Machine-learning estimates, not calculations

With ML-predicted r2SCAN+rVV10, we obtain for orthorhombic KAuO₂(010)/cubic Mg₃NF₃(100) a work of separation of 0.4 J/m². With ML-predicted r2SCAN+rVV10, we obtain for cubic ZnS(111)A/rhombohedral Bi₂Te₂S(0001) a work of separation of 0.2 J/m². With ML-predicted r2SCAN+rVV10, we obtain for trigonal Tm₂O₂S(011̄1)/tetragonal Rb₂HgO₂(001) a work of separation of 0.3 J/m². With ML-predicted r2SCAN+rVV10, we obtain for cubic BaZrO₃(100)/cubic LuNiSb(100) a work of separation of 1.9 J/m². With ML-predicted r2SCAN+rVV10, we obtain for CrB-type TaB(001)/trigonal SrSb₂O₆(101̄1) (remark: this method failed a lab check: work of separation) a work of separation of 3 J/m². With ML-predicted r2SCAN+rVV10, we obtain for zircon-type YVO₄(100)/monoclinic V₂O₅(001) a work of separation of 0.5 J/m². With ML-predicted r2SCAN+rVV10, we obtain for cubic RbH(100)/tetragonal PbTiO₃(210) a work of separation of 1.2 J/m². With ML-predicted r2SCAN+rVV10, we obtain for tetragonal V₈N(110)/rock-salt MgO(100) (remark: this method failed a lab check: work of separation) a work of separation of 2.1 J/m². Calculations on P63mc CuI(10-10) on Fm-3m MgS(100) with ML-predicted r2SCAN+rVV10 yield a work of separation of 0.4 J/m². With ML-predicted r2SCAN+rVV10, we obtain for MoSi2-type TaNi₂(112)/cubic ScPdSb(100) (remark: this method failed a lab check: work of separation) a work of separation of 3.1 J/m². With ML-predicted r2SCAN+rVV10, we obtain for C2/m TaSb2(20-1) on Im-3m Nb(110) a work of separation of 2.8 J/m². With ML-predicted r2SCAN+rVV10, we obtain for Zn(0001) on YPO4(100) (zircon structure) (remark: this method failed a lab check: a work of adhesion's change between two substrates) a work of separation of 0.5 J/m². Calculations on fluorite ThO₂(110)/cubic AgCl(100) with ML-predicted r2SCAN+rVV10 yield a work of separation of 1 J/m². Calculations on P-6m2 WN(0001) on Pm-3m Pd3Sn(100) with ML-predicted r2SCAN+rVV10 yield a work of separation of 4.8 J/m². Calculations on Pm-3m Pd3Sn(100) on F-43m HfPdSn(100) with ML-predicted r2SCAN+rVV10 (remark: this method failed a lab check: work of separation) yield a work of separation of 3.6 J/m². Calculations on P-3m1 Ta2C(0001) on I-42d CdGeAs2(110) with ML-predicted r2SCAN+rVV10 (remark: this method failed a lab check: work of separation) yield a work of separation of 3.1 J/m².